Machine-learning estimates, not calculations

ZnS, Ge on the Zn site paired with a Zn vacancy in charge state 0, zinc-blende; ML-predicted r2SCAN; hopping barrier for long-range diffusion 1.8 eV
HfO2 (space group Pca21), mobile interstitial Ni with charge +1, polar orthorhombic; estimated r2SCAN; energy barrier for diffusion (excluding formation) 1.68 eV
zinc-blende GaP, interstitial Sb atoms in the -1 charge state; ML-HSE06; migration barrier 0.91 eV
WSe2, interstitial B in charge state +1, bulk 2H; ML-predicted r2SCAN; rate-limiting migration barrier 1.11 eV
LaAlO3 (space group R-3c), +1 state of interstitially diffusing H, rhombohedral; ML-estimated r2SCAN; migration enthalpy 0.48 eV
CdTe, substitutional Ta on the Cd sublattice diffusing with a Cd vacancy in charge state +1, zinc-blende; estimated HSE06; kinetic barrier to long-range diffusion 1.57 eV
ZnSe (space group F-43m), Ge_int in the 0 charge state, zinc-blende; ML-estimated HSE06; migration barrier 0.66 eV
SiC (space group P63mc), vacancy-mediated manganese diffusion, 4H, on Si's site, paired with a vacancy of Si, charge +2; ML-estimated HSE06; energy barrier for diffusion (excluding formation) 5.52 eV
zinc-blende BAs, +1 state of Bi interstitial; estimated r2SCAN; hopping barrier for long-range diffusion 1.85 eV
Ru (space group P63/mmc), vacancy-assisted Sc on Ru sites (with V_Ru), hcp; ML-estimated r2SCAN; migration barrier 2.37 eV
zinc-blende InP, S interstitial in the +2 charge state; ML-HSE06; migration energy 1.35 eV
ZrSiO4, As on the O site paired with a O vacancy in the -1 charge state, zircon-type; ML-predicted r2SCAN; rate-limiting migration barrier 3.94 eV